Neural-network predictions for materials that may not exist (not simulated directly)

With ML-r²SCAN, we obtain for Li2BaSiSe2S2 in C2 an electron effective mass of 0.49 m_e.